Estimates, from a fitted model

Columns: ML-estimated second-order elastic constant C33 [GPa]; ML-estimated bulk modulus [gigapascals]; ML-estimated hardness H [GPa]
PrIrIn₀.₇₇Pd₀.₂₃ 161 109 4.99
Fe₃.₅Sn₀.₅ 228 127 4.29
F₃I 30.6 13.5 1.65